formula	symmetry	system	functional	remark	result
Cl<sub>3</sub>InTa	R-3	-	ML-r²SCAN	-	compression modulus 16 GPa
F<sub>12</sub>V<sub>2</sub>Zn	P-1	-	ML-r2SCAN+rVV10 and HSE06	-	ε(0) 6.5
TaVNi18As4	C2	-	ML-r²SCAN	-	E<sub>f</sub> -0.2 eV atom⁻¹
(103) InNi<sub>2</sub>Sc<sub>3</sub> surface	P4/mmm	-	ML-GGA-PBEsol	-	surface energy 1.4 J/m2
Ba<sub>2</sub>BrP<sub>7</sub>	P2<sub>1</sub>3	-	ML-HSE	-	high-frequency dielectric constant ε<sub>∞</sub> 5.9
SbSc<sub>2</sub>Te	R-3m	-	ML-r2SCAN, from the Fermi surface	-	mean plasma energy ħω_p 4.0 eV
As<sub>4</sub>In<sub>2</sub>MgSi	Pmn2<sub>1</sub>	temperature: 300	ML-r²SCAN	-	average lattice thermal conductivity κ<sub>L</sub> at 300 K without isotope scattering (Boltzmann transport equation, r2SCAN) 11 W m⁻¹ K⁻¹
amorphous Ge31Ga33Se24Ag12	-	-	ML-r2SCAN+rVV10	a learned potential made the glass	density 5.7 g/cc
(100) ORbTl surface	C2/m	-	ML-r²SCAN	-	ionization potential (IP) 3.7 eV
N<sub>9</sub>SnV<sub>8</sub>	R-3m	-	ML-r²SCAN	-	compression modulus 284 GPa
Ag<sub>2</sub>As<sub>4</sub>LaPr	P4/mmm	-	ML-HSE	4f levels left out	estimated band gap 0.0 eV
(211) AlZnZr surface	Imma	-	ML-GGA-PBEsol	-	surface energy 1.9 J/m2
MnSi deposited on GaAs(100)	-	-	ML-r2SCAN with HSE06 band edges	this method failed a lab check	n-type Schottky barrier 0.6 eV
O<sub>4</sub>PtRbRh	Pnma	-	ML-r²SCAN	-	shear modulus 49 GPa
B<sub>5</sub>Mg<sub>2</sub>Pb<sub>2</sub>Sn<sub>4</sub>W<sub>10</sub>	P3m1	-	ML-r²SCAN	-	intraband plasma frequency 3.6 eV
HfN(100)/ThP(100)	-	-	ML-r2SCAN+rVV10	this method failed a lab check	work of separation 1.7 J/m2